Machine-learning estimates for materials that may not exist

ML-r²SCAN gives the (111) surface of Ta2OsB2 [P4/mnc] a surface formation energy of 3.09 J/m^2. ML-r²SCAN predicts that tetragonal In₁₄FeSi₆Ni [#131] has an enthalpy of formation of 0.10 eV atom⁻¹. ML-r2SCAN+U and PBEsol+U predicts that triclinic Na₂Mg₃Si₃O₁₂ [#2] has a static relative permittivity of 7.2. ML-r²SCAN predicts that tetragonal Pd₃NiZn₄ [#123] has an elastic shear modulus of 51 GPa. ML-r2SCAN+rVV10 predicts that monoclinic GaInCl₄ [#13] (remark: without LO-TO splitting) has an ω_max(Γ) of 384 1/cm. ML-r2SCAN+rVV10 with HSE06 band edges predicts that hexagonal La(0001)/MgI₂(0001) (remark: this method failed a lab check) has a Schottky barrier height for electrons of 0.26 eV. ML-r2SCAN+rVV10 with HSE06 band edges gives B₄C(010)/AlInP₂(112) [zincblende (110)] a barrier height for holes going from B₄C to AlInP₂ of -0.51 eV. ML-r2SCAN with HSE06 band edges gives Si on Ga's site in Sr5Ga6O14 [P21/c] (remark: further charges may be stable) a (+/0) donor level above the valence band of 4.72 eV. ML-r²SCAN gives monoclinic Mo₃CdGd₄O₁₆ [#13] an elastic shear modulus of 48.7 GPa. ML-r²SCAN gives hexagonal BaTe₁₀SiO₁₉ [#173] a hole mass of 5.9 m0. ML-r2SCAN+rVV10 predicts that a (110)-oriented orthorhombic WOCl₂ surface [#44] has an E_vac − E_VBM of 5.90 eV. ML-r²SCAN predicts that amorphous Si57Ta36Al7 oxide (remark: a learned potential made the glass) has a per-atom formation energy of -2.94 eV atom⁻¹.